Surrogate-model predictions

compound, space group, system, method, remark, result
w-aluminum nitride, -, (Ni_i + Na_Al) complex, ML-predicted DFT-HSE06, shallow levels aren't counted, transition level above valence band (0/-1) 2.42 eV
BeO, P63mc, "P migration by the interstitial mechanism, wurtzite, charge -1", estimated DFT-r2SCAN, -, migration barrier 1.51 eV
cubic yttrium oxide, Ia-3, "Ni diffusing interstitially, bixbyite, singly positive", ML-DFT-r2SCAN, -, migration barrier 0.92 eV
hexagonal silicon nitride, P6_3/m, "vanadium diffusing interstitially, β-phase, triply positive", ML-predicted DFT-HSE06, -, migration barrier 0.72 eV
monoclinic hafnium oxide, -, (Li_i + Cu_i) complex, ML-estimated DFT-HSE06, shallow levels aren't counted, transition level below conduction band (+4/+3) 5.23 eV
bixbyite In2O3, Ia-3, interstitial Cu next to interstitial O, ML-DFT-HSE06, -, binding energy (positive if they attract) (between neutral defects) 1.4 eV
alpha-alumina, -, (Ta_Al + La_Al) complex, estimated DFT-HSE06, -, binding energy (positive if they attract) (La_Al(0) + Ta_Al(+1) → La_Al–Ta_Al(+1)) 0.36 eV
wurtzite ZnO, P63mc, Fe on Zn's site next to S on O's site, ML-DFT-HSE06, -, binding energy (positive if they attract) (Fe_Zn(+2) + S_O(0) → Fe_Zn–S_O(+2)) 0.1 eV
4H-SiC, P63mc, F on C's site next to interstitial Be, ML-predicted DFT-HSE06, -, binding energy (positive if they attract) (F_C(+1) + Be_i(+1) → F_C–Be_i(+2)) 1.18 eV
cubic indium phosphide, F-43m, "K diffusing interstitially, zinc-blende, singly positive", ML-DFT-HSE06, -, migration barrier 1.19 eV
cubic zinc telluride, F-43m, "V_Zn-mediated Ta_Zn diffusion, zinc-blende, singly negative", estimated DFT-HSE06, -, migration barrier 1.61 eV
zinc blende gallium arsenide, F-43m, (Na_Ga + Mg_Ga) complex, estimated DFT-HSE06, shallow levels aren't counted, transition level above valence band (-1/-2) 0.42 eV
cubic germanium, Fd-3m, "V_Ge-mediated Si_Ge diffusion, diamond-cubic, singly negative", ML-estimated DFT-r2SCAN, -, migration barrier 0.92 eV
alpha-quartz silica, -, (N_i + Mg_Si) complex, ML-predicted DFT-HSE06, shallow levels aren't counted, transition level above valence band (-1/-2) 5.62 eV
rhombohedral lanthanum aluminate, R-3c, (F_i + Nb_Al) complex, ML-DFT-HSE06, -, binding energy (positive if they attract) (Nb_Al(+2) + F_i(0) → Nb_Al–F_i(+2)) 0.29 eV
β-Ga2O3, C2/m, Cl on O's site next to Te on O's site, estimated DFT-HSE06, shallow levels aren't counted, transition level above valence band (+3/+1) 1.37 eV
diamond cubic silicon, Fd-3m, (Sb_Si + Mg_Si) complex, ML-predicted DFT-HSE06, -, binding energy (positive if they attract) (Fermi level at the conduction band's bottom) 1.19 eV
wurtzite GaN, P63mc, In on Ga's site next to Y on Ga's site, ML-DFT-HSE06, -, binding energy (positive if they attract) (In_Ga(0) + Y_Ga(0) → In_Ga–Y_Ga(0)) -0.05 eV
MgO, Fm-3m, B on Mg's site next to Zr on Mg's site, ML-predicted DFT-HSE06, shallow levels aren't counted, transition level above valence band (-1/-2) 6.45 eV
cubic BAs, F-43m, Ga on As's site next to N on As's site, ML-estimated DFT-HSE06, -, binding energy (positive if they attract) (between neutral defects) 0.46 eV
alpha-tin monoxide, P4/nmm, (Mn_Sn + Ga_Sn) complex, estimated DFT-HSE06, -, binding energy (positive if they attract) (Ga_Sn(+1) + Mn_Sn(0) → Ga_Sn–Mn_Sn(+1)) 0.21 eV
h-boron nitride, P6_3/mmc, (F_i + Na_B) complex, ML-estimated DFT-HSE06, shallow levels aren't counted, transition level above valence band (-2/-3) 3.73 eV
fluorite calcium fluoride, -, (Mn_i + Ta_Ca) complex, ML-predicted DFT-HSE06, shallow levels aren't counted, transition level above valence band (+2/+1) 5.83 eV
MoS2, P63/mmc, "Re migration by the interstitial mechanism, bulk 2H, charge -1", surrogate DFT-r2SCAN, -, migration barrier 1.46 eV